Crystal & Symmetry & Method & Result \\
\hline
PuAgF6 & R-3 & ML-HSE06 hybrid DFT & high-frequency dielectric constant 2.9 \\
CaLaMnTiO$_6$ & Pc, #7 & ML-HSE06 hybrid DFT & high-frequency dielectric constant 5.1 \\
Sr$_3$Ge$_4$P$_6$ & P2$_1$/m, #11 & ML-r2SCAN meta-GGA & high-frequency dielectric constant ε$_∞$ (r2SCAN) 9 \\
MgHgCd$_2$S$_4$ & I$\bar{4}$, #82 & ML-r2SCAN meta-GGA & high-frequency dielectric constant ε$_∞$ (r2SCAN) 5.5 \\
Tl$_2$CoBiO$_4$ & P2$_1$, #4 & ML-r2SCAN meta-GGA & high-frequency dielectric constant ε$_∞$ (r2SCAN) 6.0 \\
Li$_{12}$MgZn$_2$B$_{24}$H$_{36}$ & P3$_1$, #144 & ML-r2SCAN meta-GGA & high-frequency dielectric constant 3.2 \\
InGaAs$_2$S$_8$ & P222, #16 & ML-r²SCAN and r²SCAN+rVV10 & high-frequency dielectric constant 4.4 \\
SiTeS$_4$ & C2/m, #12 & ML-r²SCAN and r²SCAN+rVV10 & high-frequency dielectric constant 10 \\
SrYInO4 & Pca21 & ML-HSE06 hybrid DFT & high-frequency dielectric constant 3.7 \\
Al$_2$Bi$_2$SeS$_5$ & C2/m, #12 & ML-HSE06 hybrid DFT & high-frequency dielectric constant 7.7 \\
Mg2BiAl3S8 & R-3m & ML-HSE06 hybrid DFT & high-frequency dielectric constant 5.8 \\
Hg$_3$MoO$_6$ & P$\bar{1}$, #2 & ML-HSE06 hybrid DFT & high-frequency dielectric constant 4.9 \\
Be$_3$Al$_{12}$Te$_{14}$S$_7$ & Pnnm, #58 & ML-r2SCAN meta-GGA & high-frequency dielectric constant ε$_∞$ (r2SCAN) 6.0 \\
Ba6V3SbO16 & C2/m & ML-r2SCAN meta-GGA & high-frequency dielectric constant 3.6 \\
Pt$_2$ZrSe$_4$ & I4$_1$/a, #88 & ML-r2SCAN meta-GGA & high-frequency dielectric constant ε$_∞$ (r2SCAN) 15 \\
copper(II) molybdate & Pm, #6 & ML-r²SCAN+U and HSE06 & high-frequency dielectric constant 4.7 \\
MgZrN$_2$ & I4$_1$/amd, #141 & ML-HSEsol & high-frequency dielectric constant 7.4 \\
Cs$_2$SI$_6$ & Fm$\bar{3}$m, #225 & ML-HSE06 hybrid DFT & high-frequency dielectric constant 5.5 \\
Ba2Sr2BiAsO & Pnnm & ML-HSE06 hybrid DFT & high-frequency dielectric constant 7.5 \\
DySb3S6 & P21/m & ML-r²SCAN and r²SCAN+rVV10 & high-frequency dielectric constant 9 \\
CaHf2Ge2RuF22 & P-1 & ML-HSE06 hybrid DFT & high-frequency dielectric constant 2.2 \\
GdDyW$_4$O$_{11}$ & R32, #155 & ML-r²SCAN and HSE06 & high-frequency dielectric constant 5.7 \\
Ge(PO$_4$)F & Pnma, #62 & ML-HSE06 hybrid DFT & high-frequency dielectric constant 2.7 \\
YCuOSe & P4/nmm, #129 & ML-r2SCAN meta-GGA & high-frequency dielectric constant ε$_∞$ (r2SCAN) 7.0 \\
TiVF5 & C2/c & ML-r²SCAN+U and HSE06 & high-frequency dielectric constant 2.5 \\
KTlCdBr4 & P21/m & ML-r²SCAN and r²SCAN+rVV10 & high-frequency dielectric constant 3.4 \\
Cs3AsO4 & Pnma & ML-HSE06 hybrid DFT & high-frequency dielectric constant 2.7 \\
CdTaDyCaSe6 & P21/c & ML-r²SCANh & high-frequency dielectric constant 9 \\
calcium tetrafluoroborate & Pnma, #62 & ML-r2SCAN meta-GGA & high-frequency dielectric constant 1.9 \\
SiAsSe & Pnna, #52 & ML-r2SCAN meta-GGA & high-frequency dielectric constant ε$_∞$ (r2SCAN) 7.5 \\
SrHgGeSe$_4$ & Ama2, #40 & ML-r²SCAN and r²SCAN+rVV10 & high-frequency dielectric constant 6.8 \\
Ca3Ga2P4 & Pnma & ML-r²SCAN and r²SCAN+rVV10 & high-frequency dielectric constant 9 \\